Surrogate-model predictions

crystal  functional  remark  work of separation [J/m²]
trigonal Ta₂C (011̄1)/orthorhombic LaRh (111) interface  estimated r²SCAN+rVV10  -  2.95
P4/mmm PdHg(110) on I4/mmm WSi2(101)  estimated r²SCAN+rVV10  -  2.47
pyrochlore Bi₂Ru₂O₇ (110)/cubic RbI (110) interface  estimated r²SCAN+rVV10  this method failed a lab check: work of separation  0.55
Pm-3n W(110) on Fm-3m PbSe(110)  estimated r²SCAN+rVV10  this method failed a lab check: work of separation  2.23
Fm-3m Co2MnSi(110) on P4/nmm AgLaOS(001)  estimated r²SCAN+rVV10  this method failed a lab check: work of separation  1.72
cubic PtSn₂ (110)/orthorhombic CaZrO₃ (001) interface  estimated r²SCAN+rVV10  this method failed a lab check: work of separation  0.7
rhombohedral B₆P (0001)/rhombohedral B₆As (0001) interface  estimated r²SCAN+rVV10  -  5.75
tetragonal Hf₂Ge (101)/monoclinic YTaO₄ (010) interface  estimated r²SCAN+rVV10  this method failed a lab check: work of separation  1.35
cubic TmMg (100)/orthorhombic PtGe₂ (010) interface  estimated r²SCAN+rVV10  -  3.25
tetragonal Ca₄As₂O (001)/half-Heusler TmNiSb (100) interface  estimated r²SCAN+rVV10  -  1.73
cubic CaS (100)/chalcopyrite CuInTe₂ (001) interface  estimated r²SCAN+rVV10  -  0.27
Im-3m Ta(110) on Pm-3m FeNi3(100)  estimated r²SCAN+rVV10  -  5.35
Na (110)/MgF₂ (100) stack  estimated r²SCAN+rVV10  this method failed a lab check: a work of adhesion's change between two substrates  0.37
orthorhombic PtGe (011)/tetragonal CoPt (101) interface  estimated r²SCAN+rVV10  -  2.51
CsCl-type HoHg (110)/SnSe (100) [Pnma] interface  estimated r²SCAN+rVV10  this method failed a lab check: work of separation  1.46
hexagonal SrPd₅ (0001)/trirutile ZnSb₂O₆ (101) interface  estimated r²SCAN+rVV10  this method failed a lab check: work of separation  1.74
Al (001)/LaPO₄ (010) stack  estimated r²SCAN+rVV10  this method failed a lab check: a work of adhesion's change between two substrates  0.48
cubic TiIr₃ (100)/oP₁₀-CrB₄ (101) interface  estimated r²SCAN+rVV10  -  5.29
Im-3m Nb(110) on P21/m PbTi3O7(100)  estimated r²SCAN+rVV10  this method failed a lab check: work of separation  1.99
Fm-3m NbN(100) on Fmmm Cs2P3(001)  estimated r²SCAN+rVV10  this method failed a lab check: work of separation  0.36
P6/mmm ZrB2(10-11) on Ia-3 Dy2O3(110)  estimated r²SCAN+rVV10  this method failed a lab check: work of separation  1.76
tetragonal Ta₅Si₃ (101)/D022 NbGa₃ (112) interface  estimated r²SCAN+rVV10  -  3.55
Ca(111) on Ni2B(112) (CuAl2 structure)  estimated r²SCAN+rVV10  this method has passed no lab check, and failed one on pairs that react  3.09
fcc Pt (100)/SiO₂ (001) [P4₁2₁2] interface  estimated r²SCAN+rVV10  this method failed a lab check: work of separation  1.72